Surrogate-model predictions

We ran ML-PBE0 on Fe replacing In (Fe_In) in In4 N5 Sc1 (No. 87) (remark: further charges may be stable) and found that its acceptor ionization energy (0/-1) is 1.43 eV. We ran ML-r²SCAN+rVV10 with HSE06 band edges on Fe replacing Zn (Fe_Zn) in Cs1 Se3 Tb1 Zn1 (No. 63) (remark: further charges may be stable; 4f levels left out) and found that its acceptor ionization energy (0/-1) is 2.19 eV. We ran ML-r²SCAN+rVV10 with HSE06 band edges on Ge replacing Sb (Ge_Sb) in Ba5 Sb4 (No. 64) (remark: further charges may be stable) and found that its acceptor ionization energy (0/-1) is 0.13 eV. We ran ML-HSE06 on N on S's site in IrSbS (Pbca) (remark: further charges may be stable) and found that its acceptor ionization energy (0/-1) is 0.57 eV. We ran ML-DD-RSH-CAM on C replacing As (C_As) in As4 Hg1 Mg1 Sn2 (No. 82) (remark: further charges may be stable) and found that its acceptor ionization energy (0/-1) is 0.00 eV. We ran ML-DD-RSH-CAM on Ge replacing As (Ge_As) in As2 Be1 (No. 15) (remark: further charges may be stable) and found that its acceptor ionization energy (0/-1) is 0.05 eV. We ran ML-r²SCAN+rVV10 with HSE06 band edges on Fe replacing Mg (Fe_Mg) in zinc-blende MgTe (remark: further charges may be stable) and found that its acceptor ionization energy (0/-1) is 2.67 eV. We ran ML-DD-RSH-CAM on Si replacing Al (Si_Al) in Al2 Cu2 Se3 Te1 (No. 5) (remark: further charges may be stable) and found that its acceptor ionization energy (0/-1) is 2.07 eV. We ran ML-r²SCAN with HSE06 band edges on Al replacing Ti (Al_Ti) in Ge1 O8 Ti3 (No. 21) (remark: further charges may be stable) and found that its acceptor ionization energy (0/-1) is 0.91 eV. When Y replacing S (Y_S) in Ag1 Ba1 La1 S3 (No. 62) is calculated with ML-r²SCAN with HSE06 band edges (remark: further charges may be stable), the acceptor ionization energy (0/-1) is 2.09 eV. When C replacing O (C_O) in Ag1 Au1 O2 (No. 14) is calculated with ML-HSE06 (remark: further charges may be stable), the acceptor ionization energy (0/-1) is 1.31 eV. We ran ML-HSE06 on Si replacing Al (Si_Al) in CuAu-ordered CuAlS2 (remark: further charges may be stable) and found that its acceptor ionization energy (0/-1) is 2.16 eV.